Task: estimate the ML-r²SCAN+D4 result for the (010) surface of C2Br4 (space group P-1).
Answer: ionization potential 6.61 eV

Q: What does ML-r2SCAN give for RaAu₂HfSe₄(010) (space group I222, orthorhombic)?
A: The ionization potential is 5.82 eV.

Task: estimate the ML-r²SCAN+rVV10 result for the (310) surface of AgBeAlTe3 (space group C2221).
Answer: ionization potential 5.49 eV

Task: estimate the ML-r2SCAN result for the (0001) surface of Ca2Be2Bi2P2O13 (space group P63/mmc).
Answer: ionization potential 5.49 eV

Task: estimate the ML-r²SCAN+U result for Ra₂CdMoO₆(110) (space group Fm3̄m, cubic).
Answer: ionization potential 5.52 eV

Task: estimate the ML-r2SCAN result for Rb₆PbSe₄(202̄3) (space group P6₃mc, hexagonal).
Answer: ionization potential 2.68 eV

Task: estimate the ML-r²SCAN+rVV10 result for the (10-14) surface of Rb6PdI4 (space group R-3c).
Answer: ionization potential 2.67 eV

Task: estimate the ML-r2SCAN result for the (0001) surface of KCa3TaO6 (space group R-3c).
Answer: ionization potential 2.93 eV

Task: estimate the ML-r2SCAN result for La₃LiSnS₇(221̄) (space group P1, triclinic).
Answer: ionization potential 5.71 eV

Task: estimate the ML-r2SCAN result for the (110) surface of AgScZrSe4 (space group P4122).
Answer: ionization potential 5.69 eV

Task: estimate the ML-r2SCAN result for C₇H₈BNO₂(110) (space group P2₁2₁2₁, orthorhombic).
Answer: ionization potential 5.89 eV

Q: What does ML-r²SCAN+rVV10 give for LaBi₃S₆(011) (space group P2₁/m, monoclinic)?
A: The ionization potential is 5.56 eV.

Q: What does ML-r2SCAN give for the (111) surface of Rb2PbGe2S6 (space group C2/c)?
A: The ionization potential is 4.89 eV.

Task: estimate the ML-r2SCAN result for the (01-1) surface of SmBe6Al7C6N4 (space group P1) (remark: 4f levels left out).
Answer: ionization potential 3.85 eV

Task: estimate the ML-r²SCAN+D4 result for a (0001) slab of NiF₂ (nickel(II) fluoride) (space group P3̄m1, trigonal).
Answer: ionization potential 8.03 eV

Q: What does ML-r²SCAN+rVV10 give for Hg₂SiTe₄(103) (space group I4̄2m, tetragonal)?
A: The ionization potential is 5.35 eV.

Q: What does ML-r2SCAN give for PbSm₂ZrO₇(013) (space group Imma, orthorhombic) (remark: 4f levels left out)?
A: The ionization potential is 5.88 eV.

Q: What does ML-r2SCAN give for a (010) slab of La₂Si₂O₇ (lanthanum disilicate) (space group P2₁/c, monoclinic)?
A: The ionization potential is 6.40 eV.

Q: What does ML-r²SCAN+rVV10 give for the (001) surface of AcHoTe3 (space group P2/m) (remark: 4f levels left out)?
A: The ionization potential is 5.29 eV.

Q: What does ML-r2SCAN give for the (100) surface of KSrThSbO6 (space group F-43m)?
A: The ionization potential is 4.46 eV.

Q: What does ML-r2SCAN give for the (010) surface of Cs3Li6SbAs2 (space group Pccn)?
A: The ionization potential is 1.41 eV.

Q: What does ML-r2SCAN give for Mg₂BiMnO₆(111) (space group P1̄, triclinic)?
A: The ionization potential is 5.74 eV.

Task: estimate the ML-r2SCAN result for Cu₂HgGeTe₂S₂(100) (space group C2, monoclinic).
Answer: ionization potential 4.83 eV

Task: estimate the ML-r2SCAN result for the (100) surface of Li2Cd3O4 (space group C2/m).
Answer: ionization potential 4.99 eV